Predictions of a model fitted to DFT for materials that may not exist:

compound & space group & case & theory & remark & defect formation energy at the valence band maximum (q = -1) [eV] \\
\hline
In2Se3 & Cc & Ni on In's site, in the growth that favours it most & ML-r2SCAN+rVV10 with HSE06 band edges & further charges may be stable & 1.67 \\
AgAlS2 & I-42d & interstitial Ag, in the growth that favours it most & ML-r2SCAN with HSE06 band edges & further charges may be stable & 5.76 \\
HfO$_{2}$ & No. 14 & substitutional Al impurity at the Hf site, at the chemical potential limit most favorable to the defect & ML-r2SCAN with HSE06 band edges & further charges may be stable & 3.93 \\
CdZn$_{4}$Te$_{4}$S & No. 44 & substitutional Sn impurity at the Zn site, at the chemical potential limit most favorable to the defect & ML-r2SCAN+rVV10 with HSE06 band edges & further charges may be stable & 3.05 \\